Estimates, from a fitted model

Columns: ML-estimated elastic constant C33 [GPa]; ML-estimated room-temperature thermal conductivity [W/(m K)]
P6₃mc Al₀.₇₅In₀.₂₅N = 332 21.3
SrTiF₆ = 108 2.02
NbMnPb = 164 4.38
PBi₃Se₃ = 47.5 0.64
Ag₂TiF₆ = 58 0.78
YCo2B2N = 324 21.5
P3̄m1 Pr₂O₂(TiN₂) = 250 2.76
MgTl₂ = 59 41.6
CoCl₃ = 52 1.89
Li₂MnSi₄O₁₁ = 149 3.51
Li3ScVSb9O28 = 281 7.8
Ca0.8Mn0.2MgC2O6 = 118 5.1
Al₀.₁₇₈In₀.₇₁₂B₂ = 263 51
Mg₀.₉₉Zn₀.₀₁O₂H₂ = 52 15.0
SiBi₃P₃O₁₄ = 152 1.60
InAsS₄ = 38.6 2.06